Predictions of a model fitted to DFT for possibly hypothetical materials (not calculations):

formula & symmetry & functional & energy-harvesting figure of merit FOM_max [GPa] \\
\hline
MgCrGe(PO₄)₃ & R3c & ML-r2SCAN+U and HSE06 & 0.2 \\
Ag3Al2GaS6 & C2 & ML-r2SCAN+rVV10 and r2SCAN & 2.0 \\
Rb₂Sr₂(CO₃)₃ & I2₁3 & ML-DFT (r2SCAN) & 0.0 \\
Cu₂HgSiTe₂S₂ & C2 & ML-DFT (r2SCAN) & 1.2 \\
Y₂ScInS₆ & R3 & ML-DFT (r2SCAN) & 0.5 \\
SrNi2V2O8 & I41cd & ML-r2SCAN+U and HSE06 & 0.4 \\
MgTeAs₂ & I4̄2d & ML-r2SCAN+rVV10 and r2SCAN & 0.0 \\
ordered ZrS₂.₅Te₀.₅ & Aem2 & ML-r2SCAN+rVV10 and r2SCAN & 0.3 \\